ML-DFT (r2SCAN) predicts that K4Cr3UO14 in P-1 has a bulk modulus of 24.6 GPa.
ML-DFT (r2SCAN) predicts that Ca2Fe2TaN5 in No. 1 (temperature: 300) has a mean lattice thermal conductivity with one isotope of each element at 300 K by the Boltzmann equation in r2SCAN of 4.6 W/(m K).
ML-HSE06 with spin-orbit coupling where it matters, over all directions predicts that NbAsO4 in Pmmn has an electron effective mass of 1.11 electron masses.
ML-r2SCAN+rVV10 gives 1L PdS2 contacted by Ir(100) a unrelaxed work of separation of 2.69 J/m².